None of the values below was calculated or measured; each is a machine-learned estimate of what the named method would yield. Some random noise has been added.

According to surrogate DFT (r2SCAN), the work of separation for the Nb (110)/corundum-structured Al2O3 (11-20) boundary decorated with 0.80 ML of S (remark: not checked against measurements) equals 0.1 J/m^2.
For the binding energy of the complex (neutral pair from neutral constituents, > 0 is attractive) for S on Ge's site next to Se on Ge's site in diamond-cubic Ge (Fd-3m), the surrogate hybrid DFT (HSE06) value is about 1.96 eV.
Question: For a pair made of Na substituting for In and Bi substituting for O in Ga1 In1 O4 Zn1 (P2/m, #10, ordered arrangement of the alloy atoms), what is the binding energy (positive if they attract) (between neutral defects) in surrogate hybrid DFT (HSE06)? Answer: 3.02 eV.
Density functional theory with surrogate r²SCAN+rVV10 puts the relaxed work of separation (cost per unit area of detaching the film, with the impurity on the more favourable face) for a layer of NiAl (110) on a substrate of Ti2N (110) with 0.42 ML of F sandwiched between them (remark: this method has passed no lab check, and failed one on pairs that react) at 0.47 J/m^2.
The surrogate DFT (r2SCAN) value of the bulk-to-interface segregation energy for a substitutional Sn atom at the interface of FeB4 (relaxed from COD 1512396) on Si (110) (remark: an idealized interface) is -0.7 eV.
For a vacancy–Ga defect pair (V_O–Ga_Si) in hafnon (HfSiO₄), we find the surrogate hybrid DFT (HSE06) binding energy (positive if they attract) (between neutral defects) to be 4.5 eV.
With exchange and correlation described by surrogate hybrid DFT (HSE06), the binding energy (neutral pair from neutral constituents, positive = bound) for Cr on Ge's site next to interstitial Sc in zinc-blende SiGe (F-43m, an ordered alloy) is 2.26 eV.
Here the segregation energy (energy change on moving the dopant from inside the semiconductor to its most stable interface site) for Be at a site normally held by Si at the plane of contact between Nb3Pt and Si (001) (remark: an idealized interface) is given by surrogate DFT (r2SCAN) as -2.12 eV.
Density functional theory with surrogate hybrid DFT (HSE06) puts the binding energy (positive means attraction) for neutral pair from neutral constituents for the Bi–Cl complex (Bi$_{As}$–Cl$_{i}$) in CuAu-type InGaAs$_{2}$ (long-range-ordered alloy) at 0.75 eV.
Next is the (N_i + Si_O) complex in monoclinic ZrO2 (No. 14), where surrogate hybrid DFT (HSE06) puts the binding energy of the complex (positive = bound) for neutral pair from neutral constituents at about 4.8 eV.
For Co on Si's site next to Sr on Si's site in zinc-blende SiGe (F-43m, an ordered alloy), the association energy for neutral pair from neutral constituents (isolated defects minus complex) at the surrogate hybrid DFT (HSE06) level of theory is 1.0 eV.
The short answer is that the surrogate hybrid DFT (HSE06) binding energy (positive if they attract) (between neutral defects) for the carbon–ruthenium complex (C_Si–Ruᵢ) in zinc-blende Si₀.₅Ge₀.₅ (ordered alloy phase) is 0.3 eV.
Checked the surrogate DFT (r2SCAN) segregation energy (minimum dopant energy over interface sites minus its energy within the semiconductor) for substitutional In on the Si site placed at the Sc0.6La0.4O1.5-on-Si (001) interface (remark: an idealized interface; a learned potential made the glass) and got about -0.3 eV.
Result for the Bi-on-Se substitution and an adsorbed Ti atom in adjacent positions in the single-layer WSe2 lattice (remark: all defects neutral), surrogate hybrid DFT (HSE06) level, pairwise binding energy: 0.5 eV.
